compound	functional	GB segregation free energy [eV]
P dissolved in Ti at 450 K	ML-DFT-r2SCAN	-0.69
Cd dissolved in Ti at 400 K	ML-DFT-r2SCAN	-0.26
I dissolved in Ni at 700 K	ML-DFT-r2SCAN	-1.31
Ge dissolved in Cu at 550 K	ML-DFT-r2SCAN	-0.39
Sn dissolved in Ru at 650 K	ML-DFT-r2SCAN	-0.69
Ga in Au at 750 K	ML-DFT-r2SCAN	-0.29
Ba dissolved in Ag at 400 K	ML-DFT-r2SCAN	-1.46
Y dissolved in Ir at 800 K	ML-DFT-r2SCAN	-1.45